formula	symmetry	functional	volume-normalised absorption cross-section of a small spherical particle in water over 700–1350 nm [μm²/μm³]
TmAl5Zn2	Immm	ML-r2SCAN meta-GGA	2.85
Y15Ta3As2P3Se12	I4/mmm	ML-r²SCAN+rVV10	11.7
intermetallic Ag6AuZn	P4/mmm	ML-r2SCAN meta-GGA	0.773
Sc6As5S	P3m1	ML-r²SCAN+rVV10	4.84